Estimates, from a fitted model

Columns: ML-estimated forbidden gap [eV]; ML-estimated room-temperature thermal conductivity [W/(m K)]
KNiI3 is 1.5 0.76
ZrAg1.7Cu0.3PbS4 is 1.5 0.45
Al0.78In0.22As is 2.1 12
BaScO(BO3) is 5.5 3.2
K5HfAs3 is 1.1 1.0
SmAg2IO2 is 2.5 0.74
RbLi15P6WO26 is 5.3 2.3
K3Ta2AsS9.9O1.1 is 2.2 0.8
AgPSeO is 2.3 0.78
Gd0.09Dy2.91Mg0.5SiS7 is 2.7 1.0
BaMnIrO6 is 0.57 4.4
Tm0.03Lu2.97Sb4Au3 (I-43d, No. 220) is 0.40 1.6
Sr2Sb2Te3O2 is 1.1 1.0
Pa-3 OsS1.96Se0.04 is 2.0 19
BaTl2GeS3.92Te0.08 is 2.4 0.52
MoS1.22Se0.78 is 1.8 41
CsAl(GeO3)2 is 5.4 2.6
ZrI3.96Cl0.04O12 is 4.2 1.3
Rb0.75Cs0.25YbS2 is 2.8 1.7
Na0.8K0.2LaSe2 is 3.0 1.6
Ca4HfN4 is 2.1 3.6
Fddd CaTb0.1Ga1.9S4 is 3.6 2.0
BaNi(CO3)2 is 4.2 2.7
BaSr0.2Mg0.8SeO is 3.5 1.7